Machine-learning estimates, not calculations

β-Mo2N (001)/CrB-type NiB (111) stack / ML-predicted r2SCAN+rVV10 / work of separation W_sep: 3.23 J/m²
hexagonal WN (10-12)/cubic AlAs (110) stack / ML-predicted r2SCAN+rVV10 (remark: this method failed a lab check: work of separation) / work of separation W_sep: 2.46 J/m²
cubic Fe3O4 (100)/PbFCl-type LaSF (001) stack / ML-predicted r2SCAN+rVV10 (remark: this method failed a lab check: work of separation) / work of separation W_sep: 1.1 J/m²
P6/mmm ScB2(0001) on Fm-3m YH2(111) / ML-predicted r2SCAN+rVV10 / work of separation W_sep: 3.42 J/m²
Pnma PtSi(100) on P4/mmm CoPt(101) / ML-predicted r2SCAN+rVV10 / work of separation W_sep: 3.3 J/m²
Li (110) bonded to Li2CO3 (001) / ML-predicted r2SCAN+rVV10 (remark: this method failed a lab check: a work of adhesion's change between two substrates) / work of separation W_sep: 0.59 J/m²
tetragonal Hf2Si (101)/trigonal MgBe2N2 (0001) stack / ML-predicted r2SCAN+rVV10 (remark: this method failed a lab check: work of separation) / work of separation W_sep: 1.47 J/m²
Pm-3m YPt3(110) on R-3m KSmS2(10-14) / ML-predicted r2SCAN+rVV10 (remark: this method failed a lab check: work of separation) / work of separation W_sep: 1.78 J/m²
CuPd (110) bonded to NaTaO3 (001) / ML-predicted r2SCAN+rVV10 (remark: this method failed a lab check: a work of adhesion's change between two substrates) / work of separation W_sep: 1.09 J/m²
trigonal SiTe2 (0001)/orthorhombic Cd2GeAs4 (100) stack / ML-predicted r2SCAN+rVV10 (remark: this method failed a lab check: work of separation) / work of separation W_sep: 0.36 J/m²
hexagonal NiAs (10-11)/tetragonal Y2BiO2 (103) stack / ML-predicted r2SCAN+rVV10 / work of separation W_sep: 1.39 J/m²
MoSi2-type TaNi2 (112)/rhombohedral Bi2Te2Se (0001) stack / ML-predicted r2SCAN+rVV10 (remark: this method failed a lab check: work of separation) / work of separation W_sep: 1.67 J/m²
fluorite-type NiSi2 (110)/fcc Al (110) stack / ML-predicted r2SCAN+rVV10 / work of separation W_sep: 2.12 J/m²
Ca(001) on YAlO3(100) (orthorhombic perovskite structure) / ML-predicted r2SCAN+rVV10 (remark: this method failed a lab check: a work of adhesion's change between two substrates) / work of separation W_sep: 1.22 J/m²
orthorhombic Co2Si (001)/orthorhombic Si2N2O (010) stack / ML-predicted r2SCAN+rVV10 (remark: this method failed a lab check: work of separation) / work of separation W_sep: 2.08 J/m²
cubic Nb3Sn (110)/orthorhombic CaBr2 (110) stack / ML-predicted r2SCAN+rVV10 (remark: this method failed a lab check: work of separation) / work of separation W_sep: 0.82 J/m²
L10 MnPt (101)/hexagonal Ti (10-10) stack / ML-predicted r2SCAN+rVV10 / work of separation W_sep: 4.51 J/m²
Cd (0001) bonded to TiAl-terminated Ti3AlN (001) / ML-predicted r2SCAN+rVV10 (remark: this method has passed no lab check, and failed one on pairs that react) / work of separation W_sep: 1.72 J/m²
orthorhombic TlI (010)/hexagonal BeO (10-10) stack / ML-predicted r2SCAN+rVV10 / work of separation W_sep: 0.46 J/m²
C49 ZrSi2 (021)/C15 YNi2 (100) stack / ML-predicted r2SCAN+rVV10 / work of separation W_sep: 3.37 J/m²
cubic AuZn (100)/β-TeO3 (01-12) stack / ML-predicted r2SCAN+rVV10 (remark: this method failed a lab check: work of separation) / work of separation W_sep: 3.83 J/m²
cubic SrMg (111)/fcc Cu (111) stack / ML-predicted r2SCAN+rVV10 / work of separation W_sep: 2.14 J/m²
fcc Pd (100)/tetragonal TiAl (101) stack / ML-predicted r2SCAN+rVV10 / work of separation W_sep: 4.82 J/m²
Fm-3m Ag(100) on Fm-3m PbSe(111) / ML-predicted r2SCAN+rVV10 (remark: this method failed a lab check: work of separation) / work of separation W_sep: 0.63 J/m²